compound & symmetry & method & result \\
\hline
K$_{2}$Cd$_{2}$SO$_{6}$ & C2/m & ML-r2SCAN meta-GGA & estimated least direct gap 2.68 eV \\
MnGaSn & I4/mmm & ML-r2SCAN meta-GGA & reflectance (550 nm) 60.0 % \\
KZr$_{4}$AlC$_{2}$O$_{2}$ & P6$_{3}$/mmc & ML-r2SCAN meta-GGA & zero point energy 56.9 meV/atom \\
SrRh2PbO7 & Fd-3m & ML-r2SCAN meta-GGA & volume 12.6 Å³ per atom \\
Ca$_{2}$La$_{2}$MnBiS$_{8}$ & Cmc2$_{1}$ & ML-r2SCAN meta-GGA & gap slope with pressure -17 meV/GPa \\
MnSi$_{2}$YZr & No. 119 & ML-r2SCAN meta-GGA & elastic constant (C33) 199 GPa \\
Ba2Ga3Ag3SnO9 & C2 & ML-r2SCAN meta-GGA & electron polaron mass 1.27 m_e \\
Ce(SbO4)F & Pnma & ML-r2SCAN meta-GGA & birefringence 0.155 \\
Ir$_{2}$PtAu$_{6}$ & P2$_{1}$/c & ML-r2SCAN meta-GGA & interband ε2 (2 eV) 21.1 \\
Ca$_{6}$Sc$_{3}$Ga$_{2}$Si$_{4}$Ir$_{6}$ & C2/m & ML-r2SCAN meta-GGA & wavelength (dip in reflectance) 519 nm \\
ThB$_{2}$Si$_{2}$ & I4/mmm & ML-r2SCAN meta-GGA & estimated band gap with spin-orbit coupling 0.00 eV \\
Ba$_{2}$Ag$_{2}$Sn$_{3}$ & C2/m & ML-r2SCAN meta-GGA & resistivity times mean free path along best axis 17.0 ×10⁻¹⁶ Ω m² \\